Rough figures, taken from calculations and perturbed at random

| Crystal | Space group | System | Functional | Remark | (+7/+5) level relative to the valence band maximum [eV] |
|---|---|---|---|---|---|
| monoclinic HfO2 | P21/c | C on O's site next to Ta on Hf's site | approximate hybrid DFT (HSE06) | C_O–Ta_Hf(+7) may not be converged; the host may rearrange around C_O–Ta_Hf(+5); C_O–Ta_Hf(+5) may not be converged | 1.9 |